Output of a DFT surrogate for possibly hypothetical materials (not simulated directly).

[ML-HSE06] GeS2 (space group R3): static dielectric constant = 6.8
[ML-r2SCAN] monoclinic Sm3PO3 (space group C2/m, #12): static dielectric constant = 25.2